Estimated by a model fitted to DFT

{"formula": "MoO2(100) [P4_2/mnm]/LaPt2(111) [Fd-3m] interface", "xc": "estimated r²SCAN+rVV10", "separation work [J m-2]": 2.96}
{"formula": "I4/mcm Nb5Si3(101) on R-3m RbTmO2(0001)", "xc": "estimated r²SCAN+rVV10", "remark": "this method failed a lab check: work of separation", "separation work [J m-2]": 0.47}
{"formula": "CuAu(101) bonded to CdF2(110)", "xc": "estimated r²SCAN+rVV10", "remark": "this method failed a lab check: a work of adhesion's change between two substrates", "ideal work of separation (W_sep) [J m-2]": 0.91}
{"formula": "Ni3P(100) [I-4]/NdSb(100) [Fm-3m] interface", "xc": "estimated r²SCAN+rVV10", "separation work [J m-2]": 2.3}
{"formula": "CaIn2P2(0001) [P6_3/mmc]/SrZnF4(112) [I4_1/a] interface", "xc": "estimated r²SCAN+rVV10", "separation work [J m-2]": 0.98}
{"formula": "ZrRu(100) [Pm-3m]/MoSi2(110) [I4/mmm] interface", "xc": "estimated r²SCAN+rVV10", "separation work [J m-2]": 4.6}
{"formula": "NiS(11-20) [R3m]/CaF2(110) [Fm-3m] interface", "xc": "estimated r²SCAN+rVV10", "remark": "this method failed a lab check: work of separation", "separation work [J m-2]": 0.36}
{"formula": "FePt(100) [P4/mmm]/Ir2Si(001) [Pnma] interface", "xc": "estimated r²SCAN+rVV10", "separation work [J m-2]": 4.01}
{"formula": "PtSb(10-10) [P6_3/mmc]/Na2Se(111) [Fm-3m] interface", "xc": "estimated r²SCAN+rVV10", "remark": "this method failed a lab check: work of separation", "separation work [J m-2]": 0.43}
{"formula": "Pt2Si(101) [I4/mmm]/Ag(111) [Fm-3m] interface", "xc": "estimated r²SCAN+rVV10", "separation work [J m-2]": 2.38}
{"formula": "Nb(110) [Im-3m]/Ti6O(10-10) [P-31c] interface", "xc": "estimated r²SCAN+rVV10", "separation work [J m-2]": 4.08}
{"formula": "Mg(0001) bonded to SrO(001)", "xc": "estimated r²SCAN+rVV10", "remark": "this method failed a lab check: a work of adhesion's change between two substrates", "ideal work of separation (W_sep) [J m-2]": 0.6}
{"formula": "WSi2(001) [I4/mmm]/YB2(11-20) [P6/mmm] interface", "xc": "estimated r²SCAN+rVV10", "separation work [J m-2]": 3.08}
{"formula": "I4mm BaSrTi2O6(110) [perovskite (100)] on F-43m ZnSe(100)", "xc": "estimated r²SCAN+rVV10", "separation work [J m-2]": 1.14}
{"formula": "AlN(0001)B [P6_3mc]/Ba2BiSbO6(0001) [R-3] interface", "xc": "estimated r²SCAN+rVV10", "separation work [J m-2]": 2.56}
{"formula": "F-43m CuCl(110) on P21/m PbTi3O7(100)", "xc": "estimated r²SCAN+rVV10", "separation work [J m-2]": 0.56}
{"formula": "I-42d ZnSnAs2(110) on P63/mmc BN(0001)", "xc": "estimated r²SCAN+rVV10", "separation work [J m-2]": 0.26}
{"formula": "CoGe2(201) [Cmce]/LaMg(110) [Pm-3m] interface", "xc": "estimated r²SCAN+rVV10", "separation work [J m-2]": 2.63}
{"formula": "In(001) [I4/mmm]/InF3(01-12) [R-3c] interface", "xc": "estimated r²SCAN+rVV10", "remark": "this method failed a lab check: work of separation", "separation work [J m-2]": 0.85}
{"formula": "SnSe(100) [Pnma]/HfS2(0001) [P-3m1] interface", "xc": "estimated r²SCAN+rVV10", "separation work [J m-2]": 0.34}
{"formula": "Pm-3m SrMg(100) on F-43m GaAs(100)", "xc": "estimated r²SCAN+rVV10", "remark": "this method failed a lab check: work of separation", "separation work [J m-2]": 2.65}
{"formula": "P63/mmc Co(10-11) on P63/mmc Tl(0001)", "xc": "estimated r²SCAN+rVV10", "separation work [J m-2]": 2.04}
{"formula": "Pm-3m HoHg(111) on Pnma GeSe(100)", "xc": "estimated r²SCAN+rVV10", "remark": "this method failed a lab check: work of separation", "separation work [J m-2]": 2.14}
{"formula": "Pm-3m TbHg(100) on P-6m2 ZrTe(10-10)", "xc": "estimated r²SCAN+rVV10", "separation work [J m-2]": 1.83}
{"formula": "YGe(010) [Cmcm]/Yb(100) [Fm-3m] interface", "xc": "estimated r²SCAN+rVV10", "separation work [J m-2]": 1.84}
{"formula": "MoO3(100) [Pnma]/BaO2(001) [I4/mmm] interface", "xc": "estimated r²SCAN+rVV10", "separation work [J m-2]": 0.57}
{"formula": "ZrB2(10-11) [P6/mmm]/Mg2Sn(111) [Fm-3m] interface", "xc": "estimated r²SCAN+rVV10", "remark": "this method failed a lab check: work of separation", "separation work [J m-2]": 1.47}
{"formula": "Ac(100) [Fm-3m]/IrO2(101) [P4_2/mnm] interface", "xc": "estimated r²SCAN+rVV10", "separation work [J m-2]": 4.47}
{"formula": "Ti5Te4(100) [I4/m]/Ni2Ge(001) [Pnma] interface", "xc": "estimated r²SCAN+rVV10", "separation work [J m-2]": 1.57}
{"formula": "SmSI(0001) [R-3m]/K2Se(111) [Fm-3m] interface", "xc": "estimated r²SCAN+rVV10", "separation work [J m-2]": 0.21}
{"formula": "Nb5Si3(100) [I4/mcm]/Hf3AlN(021) [Cmcm] interface", "xc": "estimated r²SCAN+rVV10", "separation work [J m-2]": 3.87}
{"formula": "Ti3Al(10-10) [P6_3/mmc]/Pd3S(111) [Cmcm] interface", "xc": "estimated r²SCAN+rVV10", "separation work [J m-2]": 4.29}